Approximate values: calculated results with some random noise added.

The table lists the approximate HSE06 maximum saddle-point energy of jumps in which the solute moves for v_Ga-mediated Ge_Ga diffusion in β-gallium oxide (C2/m, -2 charge state) as about 3.0 eV.
Our approximate HSE06 estimate of the maximum saddle-point energy of jumps in which the solute moves for v_Ti-mediated Mg_Ti diffusion in anatase titanium dioxide (I41/amd, -6 charge state) (remark: The guest and the vacancy have formal charges of one sign, so they may repel, and be kept together only by the definition) is 2.07 eV.
For the maximum saddle-point energy of jumps in which the solute moves of v_La-mediated Ge_La diffusion in hexagonal lanthanum oxide (P-3m1, -2 charge state) (remark: The lowest form's or the saddle's largest moves, in the smaller cell and then in HSE06, add up to over 0.8 Å, so HSE06's value is less sure), approximate HSE06 yields about 1.69 eV.
For a system consisting of In migration by the vacancy mechanism in BAs (F-43m, zinc-blende, on B's site, paired with a vacancy of B, charge -3) (remark: The r2SCAN search in 216 sites also met a path whose top is at only about 3.4 eV), the approximate r²SCAN maximum saddle-point energy of jumps in which the solute moves is about 1.29 eV.
The approximate r²SCAN prediction for the maximum saddle-point energy of jumps in which the solute moves of v_F-mediated O_F diffusion in fluorite-type calcium fluoride (Fm-3m, neutral) is 1.20 eV.
